In₀.₇₅Ga₀.₂₅As₀.₇₅P₀.₂₅/Al₀.₇₅In₀.₂₅Sb heterostructure (substrate: In₀.₁₂₅Al₀.₈₇₅Sb(001)) by ML-HSE06 + SOC (remark: this method failed a lab check) => band offset VBM(In₀.₇₅Ga₀.₂₅As₀.₇₅P₀.₂₅) − VBM(In₀.₂₅Al₀.₇₅Sb) -0.14 eV
Ga₀.₅₆₂₅In₀.₄₃₇₅P/ZnTe heterostructure (substrate: GaAs(110)) by ML-HSE06 + SOC (remark: this method failed a lab check) => band offset VBM(In₀.₄₃₇₅Ga₀.₅₆₂₅P) − VBM(ZnTe) -0.80 eV